Compound; Theory; Barrier height Φ_Bn [eV]
Mo(110) bonded to SrF₂(111); ML-r2SCAN+rVV10 with HSE06 band edges; 2.9